Machine-learning estimates, not calculations

Formula; Method; Remark; Result
hexagonal Y5Ge3(10-10)/cubic CdSe(110) junction; ML-estimated r²SCAN+rVV10; this method failed a lab check: work of separation; work of separation per unit area 1.94 J/m²
cubic BaZrO3(110)/rhombohedral Ba3W2O9(01-12) junction; ML-estimated r²SCAN+rVV10; -; work of separation per unit area 1.32 J/m²
cubic FeNi3(110)/hexagonal WN(10-10) junction; ML-estimated r²SCAN+rVV10; -; work of separation per unit area 3.02 J/m²
monoclinic Ni3Sn4(20-1)/hexagonal Tm(0001) junction; ML-estimated r²SCAN+rVV10; -; work of separation per unit area 3.13 J/m²
Pm-3m MgAu(100) on Fd-3m YPt2(111); ML-estimated r²SCAN+rVV10; -; work of separation per unit area 2.96 J/m²
P6/mmm NdGa2(10-11) on P3121 BaZnO2(0001); ML-estimated r²SCAN+rVV10; this method failed a lab check: work of separation; work of separation per unit area 1.7 J/m²
Ti-terminated Ti2SC(0001) covered by Ca(111); ML-estimated r²SCAN+rVV10; this method has passed no lab check, and failed one on pairs that react; interface separation energy 2.06 J/m²
cubic ScB12(100)/hexagonal NbAu2(10-11) junction; ML-estimated r²SCAN+rVV10; -; work of separation per unit area 3.04 J/m²
tetragonal NbRu(110)/tetragonal FePt(101) junction; ML-estimated r²SCAN+rVV10; -; work of separation per unit area 4.48 J/m²
cubic TmAu(111)/cubic ZnTe(100) junction; ML-estimated r²SCAN+rVV10; this method failed a lab check: work of separation; work of separation per unit area 1.77 J/m²
monoclinic Pt3Si(11-1)/tetragonal Pt3Ge(211) junction; ML-estimated r²SCAN+rVV10; -; work of separation per unit area 3.22 J/m²
P63/mmc La(0001) on Fm-3m ZrO2(110); ML-estimated r²SCAN+rVV10; this method failed a lab check: work of separation; work of separation per unit area 1.79 J/m²
α-Al(111)/cubic HfW2(111) junction; ML-estimated r²SCAN+rVV10; -; work of separation per unit area 4.56 J/m²
trigonal PtSe2(0001)/CsCl-type TbMg(100) junction; ML-estimated r²SCAN+rVV10; -; work of separation per unit area 2.77 J/m²
hexagonal La(0001)/tetragonal Pt3Ge(101) junction; ML-estimated r²SCAN+rVV10; -; work of separation per unit area 3.83 J/m²
Pnma ZrPtGe(100) on I41/amd YSi2(001); ML-estimated r²SCAN+rVV10; -; work of separation per unit area 3.27 J/m²
hexagonal Mg(10-11)/rhombohedral PdCoO2(0001) junction; ML-estimated r²SCAN+rVV10; -; work of separation per unit area 4.8 J/m²
LaScO3(001) covered by Y(0001); ML-estimated r²SCAN+rVV10; this method failed a lab check: a work of adhesion's change between two substrates; interface separation energy 1.97 J/m²
tetragonal CoPt(100)/body-centered cubic Mo(110) junction; ML-estimated r²SCAN+rVV10; -; work of separation per unit area 4.88 J/m²
tetragonal Y2BiO2(001)/cubic InSb(110) junction; ML-estimated r²SCAN+rVV10; this method failed a lab check: work of separation; work of separation per unit area 1.85 J/m²
cubic ScS(100)/hexagonal BN(0001) junction; ML-estimated r²SCAN+rVV10; this method failed a lab check: work of separation; work of separation per unit area 0.31 J/m²
hexagonal PdTe(10-11)/face-centered cubic Ag(100) junction; ML-estimated r²SCAN+rVV10; -; work of separation per unit area 1.44 J/m²
CsCl-type VTc(111)/L12 PaIr3(111) junction; ML-estimated r²SCAN+rVV10; -; work of separation per unit area 4.53 J/m²
CoAl(110) on MgB-ended MgB2(10−14) (aluminium diboride structure); ML-estimated r²SCAN+rVV10; this method has passed no lab check, and failed one on pairs that react; interface separation energy 2.6 J/m²